Estimates, from a fitted model

compound | ML-estimated band gap energy [eV]
Sm2Pd3Se3S12, 1.37
strontium oxide (Sr2O3), 4.17
cesium sodium cerium iodide (Cs2NaCeI6), 2.74
strontium praseodymium silver sulfide (SrPrAgS3), 2.51
zinc magnesium gallium oxide (Zn0.9Mg0.1Ga2O4), 4.55
P63/m Gd3MoO6F3, 3.48
GdAl6Si3Ag7Se20, 2.46
LaTlGe0.98As0.02Se4, 1.86